* (0001) Mg5Bi2Te2S6 surface (space group P-3m1, No. 164), from the bulk band edges: ML-r2SCAN+rVV10 E_vac − E_CBM 4.2 eV
* (001) Ba2Ra2As2O surface (space group I4/mmm, No. 139), from the bulk band edges: ML-HSE E_vac − E_CBM 2.0 eV